# Properties predicted by machine learning (not calculations)

ML-r2SCAN+rVV10 with HSE06 band edges predicts that the Li-terminated LiAlO2 (101)/Rh (001) interface has an Ec − EF at the interface of 2.84 eV.